Estimates from a network trained on simulations for possibly hypothetical materials

We ran ML-r2SCAN+rVV10 on orthorhombic Sb₂Se₃ (100) grown on tetragonal GeO₂ (100), fit 2 (remark: this method failed a lab check) and found that its W_sep is 0.25 J/m2.

We ran ML-r2SCAN+rVV10 on orthorhombic AlO₂H (100) grown on zinc-blende ZnTe (100) (remark: this method failed a lab check) and found that its W_sep is 0.40 J/m2.

We ran ML-r2SCAN+rVV10 on L12 Ni₃Si (111) grown on tetragonal BaSrTi₂O₆ (110) [perovskite (100)] (remark: this method failed a lab check) and found that its W_sep is 1.68 J/m2.

When hexagonal Hf (0001) grown on α-V₃S (110) is calculated with ML-r2SCAN+rVV10 (remark: this method failed a lab check), the W_sep is 3.67 J/m2.

When trigonal SnSe₂ (0001) grown on hexagonal Sr₃GaN₃ (0001) is calculated with ML-r2SCAN+rVV10 (remark: this method failed a lab check), the W_sep is 0.60 J/m2.

We ran ML-r2SCAN+rVV10 on tetragonal Ir₃Si (101) grown on fluorite CaF₂ (110) (remark: this method failed a lab check) and found that its W_sep is 0.73 J/m2.

When cubic DyH₂ (111) grown on PbFCl-type LaSF (001) is calculated with ML-r2SCAN+rVV10 (remark: this method failed a lab check), the W_sep is 1.06 J/m2.

We ran ML-r2SCAN+rVV10 on WC-type MoP (10-11) grown on tetragonal Y₂BiO₂ (001) (remark: this method failed a lab check) and found that its W_sep is 2.82 J/m2.

When hexagonal ZnO (11-20) grown on spinel Mg₂GeO₄ (110) is calculated with ML-r2SCAN+rVV10 (remark: this method failed a lab check), the W_sep is 2.10 J/m2.

When fluorite CaF₂ (110) grown on antifluorite Na₂Te (110) is calculated with ML-r2SCAN+rVV10 (remark: this method failed a lab check), the W_sep is 0.53 J/m2.

When Fm-3m Ir2P(100) on I4/mmm Sr3Ti2O7(001) is calculated with ML-r2SCAN+rVV10 (remark: this method failed a lab check), the W_sep is 1.68 J/m2.

We ran ML-r2SCAN+rVV10 on Cmcm ZrSi(001) on Pm-3m TiTc(110) (remark: this method failed a lab check) and found that its W_sep is 3.89 J/m2.

When hexagonal Cd (0001) grown on bcc W (110) is calculated with ML-r2SCAN+rVV10 (remark: this method failed a lab check), the W_sep is 2.58 J/m2.

We ran ML-r2SCAN+rVV10 on L10 NbIr (110) grown on tetragonal Ga₂AsP (112) [zincblende (110)], fit 4 (remark: this method failed a lab check) and found that its W_sep is 3.00 J/m2.

When orthorhombic SrCaGe (001) grown on antifluorite Mg₂Si (110) is calculated with ML-r2SCAN+rVV10 (remark: this method failed a lab check), the W_sep is 1.18 J/m2.

We ran ML-r2SCAN+rVV10 on fcc Au (111) grown on rhombohedral CdCN₂ (01-12) (remark: this method failed a lab check) and found that its W_sep is 0.74 J/m2.

We ran ML-r2SCAN+rVV10 on tetragonal ZrO₂ (100) grown on orthorhombic PbO (100) (remark: this method failed a lab check) and found that its W_sep is 0.56 J/m2.

We ran ML-r2SCAN+rVV10 on hexagonal Hf (0001) grown on hexagonal Re (0001) (remark: this method failed a lab check) and found that its W_sep is 5.18 J/m2.

When Fm-3m SrCl2(111) on P4/mmm Ca3BN3(110) is calculated with ML-r2SCAN+rVV10 (remark: this method failed a lab check), the W_sep is 0.45 J/m2.

We ran ML-r2SCAN+rVV10 on monoclinic Cu₂GeSe₃ (010) grown on CsCl-type TmZn (110), fit 2 (remark: this method failed a lab check) and found that its W_sep is 2.34 J/m2.

We ran ML-r2SCAN+rVV10 on C2/c Bi2Se3O10(11-1) on P42/mnm SnO2(110), fit 2 (remark: this method failed a lab check) and found that its W_sep is 0.95 J/m2.

We ran ML-r2SCAN+rVV10 on Pm-3m NiAl(110) on P-3m1 SrMg2Sb2(0001), fit 2 (remark: this method failed a lab check) and found that its W_sep is 1.21 J/m2.

When cubic KTaO₃ (110) grown on tetragonal SnO₂ (110), fit 2 is calculated with ML-r2SCAN+rVV10 (remark: this method failed a lab check), the W_sep is 1.56 J/m2.

When rhombohedral BaGeF₆ (01-12) grown on fcc Cu (111), fit 4 is calculated with ML-r2SCAN+rVV10 (remark: this method failed a lab check), the W_sep is 0.56 J/m2.

When monoclinic HfSe₃ (001) grown on δ-NbN (100) is calculated with ML-r2SCAN+rVV10 (remark: this method failed a lab check), the W_sep is 1.19 J/m2.

We ran ML-r2SCAN+rVV10 on fcc Pt (111) grown on chalcopyrite CuBS₂ (103) (remark: this method failed a lab check) and found that its W_sep is 1.88 J/m2.

When bcc Nb (110) grown on tetragonal ZrH₂ (101) is calculated with ML-r2SCAN+rVV10 (remark: this method failed a lab check), the W_sep is 3.24 J/m2.

We ran ML-r2SCAN+rVV10 on antiperovskite Ti₃InN (100) grown on orthorhombic Ag₂BaSnS₄ (010), fit 2 (remark: this method failed a lab check) and found that its W_sep is 1.97 J/m2.

When P63/m Sr3GaN3(0001) on Pm-3m ScAl3(111) is calculated with ML-r2SCAN+rVV10 (remark: this method failed a lab check), the W_sep is 1.68 J/m2.

We ran ML-r2SCAN+rVV10 on AlB2-type ThNi₂ (10-10) grown on L-Mg₂NF (001) (remark: this method failed a lab check) and found that its W_sep is 1.94 J/m2.

We ran ML-r2SCAN+rVV10 on cubic PbSe (111) grown on rock-salt HoN (100) (remark: this method failed a lab check) and found that its W_sep is 0.58 J/m2.

We ran ML-r2SCAN+rVV10 on hexagonal Mg (0001) grown on orthorhombic Ag₂O₃ (110) (remark: this method failed a lab check) and found that its W_sep is 6.74 J/m2.